{"formula": "SnTiY4Li6S12", "sg": "P4", "xc": "ML-DFT-HSE06", "electronic contribution to the dielectric constant": 6.6}
{"formula": "Cs3Cr2F9", "sg": "P63/mmc", "xc": "ML-DFT-HSE06", "electronic contribution to the dielectric constant": 2.2}
{"formula": "MnBa2F6", "sg": "I4/mmm", "xc": "ML-r²SCAN+U and HSE06", "electronic contribution to the dielectric constant": 2.4}
{"formula": "AlSiTe3", "sg": "P-31m", "xc": "ML-DFT-HSE06", "electronic contribution to the dielectric constant": 9}
{"formula": "HgGe4Sn5As10", "sg": "I-4", "xc": "ML-r²SCANh", "electronic contribution to the dielectric constant": 15}
{"formula": "Cr3V13Ti2Sr6O34", "sg": "P21", "xc": "ML-r²SCAN+U and HSE06", "electronic contribution to the dielectric constant": 5.1}
{"formula": "Zn3BaO4", "sg": "P21", "xc": "ML-DFT-r2SCAN", "electronic contribution to the dielectric constant": 4.1}
{"formula": "magnesium pyrovanadate (Mg2V2O7)", "sg": "C2/m", "xc": "ML-DFT-r2SCAN", "electronic contribution to the dielectric constant": 4.1}
{"formula": "nickel orthovanadate (Ni3V2O8)", "sg": "P-1", "xc": "ML-DFT-HSE06", "electronic contribution to the dielectric constant": 4.6}
{"formula": "GdSc3O6", "sg": "P21/c", "xc": "ML-HSE06, on the structure from r²SCAN", "electronic contribution to the dielectric constant": 4.2}
{"formula": "AcY2K3Se6", "sg": "C2/m", "xc": "ML-DFT-r2SCAN", "r2SCAN high-frequency relative permittivity": 4.8}
{"formula": "BaMg2Nb2O8", "sg": "I41/acd", "xc": "ML-DFT-HSE06", "electronic contribution to the dielectric constant": 3.4}
{"formula": "Na3As", "sg": "P63/mmc", "xc": "ML-DFT-HSE06", "electronic contribution to the dielectric constant": 6.7}
{"formula": "CrCsFrO5", "sg": "Cmcm", "xc": "ML-r²SCAN+U and HSE06", "electronic contribution to the dielectric constant": 2.7}
{"formula": "CsSn3O19V5", "sg": "Cm", "xc": "ML-DFT-r2SCAN", "electronic contribution to the dielectric constant": 3.4}
{"formula": "PrCdPO", "sg": "R-3m", "xc": "ML-DFT-HSE06", "electronic contribution to the dielectric constant": 7.5}